Learned estimates of DFT results for real and hypothetical materials.

Sr2GaSi in P21/m, (001) surface; ML-BEEF-vdW, on RPBE's structures; E_ads of OH (BEEF-vdW) -1.86 eV
K2UP2O8 (121) surface in #6; ML-r2SCAN; E_ads of H2O (r2SCAN) -1.12 eV
Al9Ni3Gd (021) surface in #12; ML-RPBE; H adsorption energy (RPBE) -0.44 eV
NASICON-type magnesium titanium phosphate (0001) surface; an ML model of the study of adsorption in HSE06+D4 (starting from r2SCAN+rVV10's structures); ΔE_ads of H (HSE06-D4) -0.31 eV
ZrLaC2 (10-14) surface in #166; an ML model of the study of adsorption in HSE06+D4 (starting from r2SCAN+rVV10's structures); energy of adsorption of CO from the D4-corrected HSE06 hybrid functional -2.21 eV
PtAg2Li (100) surface in #225; ML-RPBE; H adsorption energy (RPBE) -0.25 eV
UCr2O6 (0001) surface in #162; ML-r2SCAN; E_ads of NH3 (r2SCAN) -1.58 eV
Al4Ta2Tb (001) surface in #139; ML-r2SCAN; r²SCAN ΔE_ads(H) -0.78 eV
Mg4CsAs2P (001) surface in #123; an ML model of the study of adsorption in HSE06+D4 (starting from r2SCAN+rVV10's structures); ΔE_ads of S (HSE06-D4) -0.08 eV
Co3In10ZnY2 (101) surface in #121; an ML model of the study of adsorption in HSE06 (starting from r2SCAN's structures); H adsorption energy (HSE06) -0.55 eV
Ga4Au7Ir12 (001) surface in #12; ML-RPBE; O adsorption energy (RPBE) 2.76 eV
Au2PtY (111) surface in #59; an ML model of the study of adsorption in HSE06+D4 (starting from r2SCAN's structures); ΔE_ads of O (HSE06-D4) 0.38 eV
V3CrN4 (100) surface in #221; ML-RPBE; O adsorption energy (RPBE) 0.02 eV
Bi2O5W (100) surface in #39; ML-RPBE; energy of adsorption of CO (GGA-RPBE) -0.36 eV
ThPd2La2 (100) surface in #127; ML-RPBE; H adsorption energy (RPBE) -0.65 eV
Mg5Sr (30-31) surface in #191; ML-r2SCAN; r²SCAN ΔE_ads(S) -2.84 eV
CuSiAsTe (0001) surface in #164; an ML model of the study of adsorption in HSE06 (starting from r2SCAN's structures); CO adsorption energy (HSE06) -0.36 eV
Cu2CaGe2 (40-1) surface in #12; ML-RPBE; energy of adsorption of CO (GGA-RPBE) -0.49 eV
YHfB3Bi (01-13) surface in #164; an ML model of the study of adsorption in HSE06+D4 (starting from r2SCAN's structures); ΔE_ads of N (HSE06-D4) -1.26 eV
Ti2Se3 in R-3m, (0001) surface; ML-RPBE; H adsorption energy (RPBE) 0.93 eV
SnGaNi (100) surface in #216; ML-r2SCAN; r²SCAN ΔE_ads(C) 3.34 eV
GdLa3O4Cl4 (013) surface in #25; ML-r2SCAN; r²SCAN ΔE_ads(S) 0.33 eV
Sn2Ni2Y (101) surface in #139; an ML model of the study of adsorption in HSE06+D4 (starting from r2SCAN+rVV10's structures); energy of adsorption of CO from the D4-corrected HSE06 hybrid functional -1.97 eV
Zn3Ag6Si5Te12 (10-14) surface in #146; an ML model of the study of adsorption in HSE06 (starting from r2SCAN's structures); H adsorption energy (HSE06) -0.22 eV
FeIr5In4 in P4/mmm, (104) surface; an ML model of the study of adsorption in HSE06+D4 (starting from r2SCAN's structures); energy of adsorption of NH3 from the D4-corrected HSE06 hybrid functional -1.08 eV
ScRuPdAl in F-43m, (100) surface; ML-r2SCAN; E_ads of H2O (r2SCAN) -0.79 eV
Zn2Ni6Cd3 (100) surface in #229; an ML model of the study of adsorption in HSE06 (starting from r2SCAN's structures); CO adsorption energy (HSE06) -1.96 eV
Sc2MgPt in P4/mmm, (001) surface; ML-RPBE; O adsorption energy (RPBE) -2.97 eV
zirconium monocarbide (010) surface in #43; ML-r2SCAN; E_ads of CO (r2SCAN) -2.01 eV
HgIn4Tl4Al2S12 (101) surface in #82; an ML model of the study of adsorption in HSE06 (starting from r2SCAN's structures); CO adsorption energy (HSE06) -0.25 eV
TiKAs (102) surface in #129; ML-r2SCAN; r²SCAN ΔE_ads(F) -2.85 eV
Fe2YAcO6 (010) surface in #26; ML-r2SCAN; r²SCAN ΔE_ads(O) 1.84 eV